Surrogate-model predictions

Formula, Method, Remark, Work of separation W_sep [J/m^2]
TaIr3 (110) [Pm-3m]/MnPt (001) [P4/mmm] stack, ML-estimated r2SCAN+rVV10, -, 5.4
I4/mmm NbPd3(001) on Cmce Ba5Sb4(100), ML-estimated r2SCAN+rVV10, this method failed a lab check: work of separation, 2.3
Ag3AsS3 (11-20) [R3c]/Cu2CdGeTe4 (001) [I-42m] stack, ML-estimated r2SCAN+rVV10, -, 0.7
DyH2 (110) [Fm-3m]/Pt (111) [Fm-3m] stack, ML-estimated r2SCAN+rVV10, -, 3.4